- a-As33Ge4S13Te50: ML-r²SCAN with HSE06's shift (remark: a learned potential made the glass; this method failed a lab check) estimated Tauc gap 0.79 eV
- a-P35Se50Ta15: ML-r²SCAN with HSE06's shift (remark: a learned potential made the glass; this method failed a lab check) estimated Tauc gap 1.45 eV